Estimated by a model fitted to DFT

With surrogate hybrid DFT (HSE06), we obtain for Cd replacing Ga paired with Te replacing O in β-Ga2O3 in C2/m, no. 12 (remark: shallow levels aren't counted) a (+/−) CTL above the VBM of 2.11 eV.

Calculations on Al replacing Hf paired with K in an interstitial position in ordered Hf0.5Zr0.5O2 in Pc, no. 7 (long-range-ordered alloy) with surrogate hybrid DFT (HSE06) (remark: shallow levels aren't counted) yield a (+/0) CTL above the VBM of 0.79 eV.

Calculations on B replacing Al paired with Ni replacing Al in AlN with ML-predicted hybrid DFT (HSE06) (remark: shallow levels aren't counted) yield a (+/0) CTL above the VBM of 0.69 eV.

Calculations on F replacing N paired with Zr replacing Ga in GaN with ML-predicted hybrid DFT (HSE06) (remark: shallow levels aren't counted) yield a (3+/+) CTL above the VBM of 1.89 eV.

With surrogate hybrid DFT (HSE06), we obtain for Re replacing Hf paired with Y replacing Hf in m-HfO2 (remark: shallow levels aren't counted) an acceptor ionization energy (0/−) of 3.95 eV.

With ML-estimated hybrid DFT (HSE06), we obtain for Si on Zn's site next to interstitial vanadium (V, which isn't a vacancy) in wurtzite ZnO in P63mc (remark: shallow levels aren't counted) a (4+/3+) CTL above the VBM of 1.35 eV.

Calculations on Hf on Mo's site next to Sr on Mo's site in 2H-MoS2 in P63/mmc with ML-hybrid DFT (HSE06) (remark: shallow levels aren't counted) yield a (−/2−) CTL above the VBM of 0.74 eV.

With ML-predicted hybrid DFT (HSE06), we obtain for Ag replacing Al paired with Cd replacing Al in alpha-Al2O3 in R-3c, no. 167 (remark: shallow levels aren't counted) a (2+/+) CTL above the VBM of 0.14 eV.

Calculations on S on O's site next to Si on Zr's site in monoclinic ZrO2 in P21/c with ML-predicted hybrid DFT (HSE06) (remark: shallow levels aren't counted) yield a (2+/0) CTL above the VBM of 2.08 eV.

Calculations on In on Ge's site next to Na on Ge's site in rutile GeO2 in P42/mnm with estimated hybrid DFT (HSE06) (remark: shallow levels aren't counted) yield an acceptor ionization energy (0/−) of 0.89 eV.

With estimated hybrid DFT (HSE06), we obtain for Mn replacing Al paired with C in an interstitial position in rhombohedral AlLaO3 in R-3c, no. 167 (remark: shallow levels aren't counted) an acceptor ionization energy (0/−) of 3.34 eV.

Calculations on F replacing As paired with Sn replacing B in cubic BAs in F-43m, no. 216 with ML-predicted hybrid DFT (HSE06) (remark: shallow levels aren't counted) yield a (+/0) CTL above the VBM of 0.9 eV.

Calculations on Ga replacing O paired with C in an interstitial position in cubic Sc2O3 with surrogate hybrid DFT (HSE06) (remark: shallow levels aren't counted) yield a (3+/+) CTL above the VBM of 2.64 eV.

Calculations on Cd replacing Sn paired with La replacing Sn in rutile SnO2 with ML-estimated hybrid DFT (HSE06) (remark: shallow levels aren't counted) yield a (+/0) CTL above the VBM of 0.42 eV.

With ML-estimated hybrid DFT (HSE06), we obtain for a vacancy of O next to interstitial Mn in ceria (CeO2) in Fm-3m (remark: shallow levels aren't counted) a (4+/3+) CTL above the VBM of 1.79 eV.

Calculations on F on As's site next to P on Al's site in zinc-blende AlAs in F-43m with estimated hybrid DFT (HSE06) (remark: shallow levels aren't counted) yield a (2+/+) CTL above the VBM of 0.82 eV.

With estimated hybrid DFT (HSE06), we obtain for C replacing O paired with Zn replacing Si in sinoite (Si2N2O) (remark: shallow levels aren't counted) a (2−/3−) CTL above the VBM of 4.51 eV.

Calculations on C replacing N paired with S replacing N in β-Si3N4 with estimated hybrid DFT (HSE06) (remark: shallow levels aren't counted) yield a (0/2−) CTL above the VBM of 5.04 eV.

Calculations on Ag replacing Si paired with N replacing O in quartz (SiO2) in P3_221, no. 154 with ML-predicted hybrid DFT (HSE06) (remark: shallow levels aren't counted) yield a (2+/+) CTL above the VBM of 0.72 eV.

With ML-predicted hybrid DFT (HSE06), we obtain for Bi on C's site next to P on C's site in C in Fd-3m (remark: shallow levels aren't counted) a (+/0) CTL above the VBM of 2.13 eV.

With estimated hybrid DFT (HSE06), we obtain for a substitutional Pd atom paired with Cr in an interstitial position in Si (remark: shallow levels aren't counted) a (+/0) CTL above the VBM of 0.36 eV.

Calculations on In replacing Hf paired with Y replacing Hf in hafnon (HfSiO4) with surrogate hybrid DFT (HSE06) (remark: shallow levels aren't counted) yield an acceptor ionization energy (0/−) of 0.6 eV.

Calculations on C replacing Y paired with Sr replacing Y in bixbyite Y2O3 with ML-hybrid DFT (HSE06) (remark: shallow levels aren't counted) yield a (2−/4−) CTL above the VBM of 4.93 eV.

Calculations on a substitutional Te atom paired with a monovacancy in Ge with ML-hybrid DFT (HSE06) (remark: shallow levels aren't counted) yield a (−/2−) CTL above the VBM of 0.43 eV.